Q: What does ML-r2SCAN+rVV10 give for glassy silicon yttrium aluminum oxynitride (Y/(Si+Y+Al) = 0.25, Al/(Si+Y+Al) = 0.1, N/(N+O) = 0.5) (remark: a learned potential made the glass)?
A: The energy of formation from the elements is -2.23 eV per atom.

Task: estimate the ML-r2SCAN+rVV10 result for amorphous C73B23N4 at 3.259 g/cm³ (remark: a learned potential made the glass).
Answer: energy of formation from the elements 0.51 eV per atom

Task: estimate the ML-r2SCAN+rVV10 result for amorphous W73Hf22Ta5 oxide (remark: a learned potential made the glass).
Answer: energy of formation from the elements -2.54 eV per atom

Q: What does ML-r2SCAN+rVV10 give for glassy Si₀.₇₈Sn₀.₁₇Ga₀.₀₅O₁.₉₇ (remark: a learned potential made the glass)?
A: The energy of formation from the elements is -2.67 eV per atom.